monoclinic Y6KP2 (C2/m) | ML-DFT (r2SCAN) | opaque-surface solar absorptance α_sol 55 %
orthorhombic Ag2AuZn3 (Pnnm) | ML-DFT (r2SCAN) | opaque-surface solar absorptance α_sol 19 %
monoclinic Hf2Mn2CoNi5As5 (C2/m) | ML-DFT (r2SCAN) | opaque-surface solar absorptance α_sol 49 %
monoclinic La6Y6RuRh3N2 (P2/m) | ML-DFT (r2SCAN) | opaque-surface solar absorptance α_sol 47 %
tetragonal BiPtBO6 (P42nm) | ML-DFT (r2SCAN) | opaque-surface solar absorptance α_sol 73 %
triclinic Zr2Fe2Sn3Sb2Ru2 (P-1) | ML-DFT (r2SCAN) | opaque-surface solar absorptance α_sol 45 %
tetragonal Ca2Mg3Zn8Sn (P42/mnm) | ML-DFT (r2SCAN) | opaque-surface solar absorptance α_sol 26 %
trigonal Zr2Ir6Ga (P-3m1) | ML-DFT (r2SCAN) | opaque-surface solar absorptance α_sol 39 %